Crystal & Method & Remark & Young's modulus [GPa] \\
\hline
boron-carbon-nitrogen glass (11 at.% B, 83 at.% C and 6 at.% N, 1.739 g/cm3) & ML-r2SCAN+rVV10 & a learned potential made the glass & 166 \\
calcium-zirconium-titanium-palladium glass (53 at.% Ca, 33 at.% Zr, 9 at.% Ti and 5 at.% Pd) & ML-r2SCAN & a learned potential made the glass; the modulus is about 15% above a fully relaxed glass's & 26.6 \\
iron-silicon glass (52 at.% Fe and 48 at.% Si) & ML-r2SCAN & a learned potential made the glass; the modulus is about 15% above a fully relaxed glass's & 179 \\
Si$_{13.6}$Sn$_{12.6}$W$_{5.4}$O$_{68.5}$ glass & ML-r2SCAN+rVV10 & a learned potential made the glass & 66 \\
Si$_{27.8}$W$_{4.2}$O$_{68.1}$ glass & ML-r2SCAN+rVV10 & a learned potential made the glass & 59 \\
yttrium-selenium glass (46 at.% Y and 54 at.% Se) & ML-r2SCAN+rVV10 & a learned potential made the glass & 57 \\
tungsten-iron-boron glass (69 at.% W, 13 at.% Fe and 18 at.% B) & ML-r2SCAN & a learned potential made the glass; the modulus is about 15% above a fully relaxed glass's & 241 \\
Bi$_{31.7}$Te$_{6.9}$O$_{61.4}$ glass & ML-r2SCAN+rVV10 & a learned potential made the glass & 40.0 \\